Approximate values from a learned model (not first-principles results)

ML-HSE06, on the structure from r2SCAN predicts that Th2AsON (I-4m2, tetragonal) has an ε_∞ of 9. ML-r2SCAN gives AgGaSiO4 (I-4, tetragonal) a r2SCAN electronic dielectric constant of 3.0. ML-r2SCAN+rVV10 predicts that amorphous C96Si4 at 3.299 g/cm³ (remark: a learned potential made the glass) has a formation energy per atom (E_form) of 0.6 eV per atom. ML-r2SCAN+rVV10 gives the Mo (110)/C54-structured TiSi2 (001) interface (remark: this method failed a lab check) a W_sep of 4.6 J/m².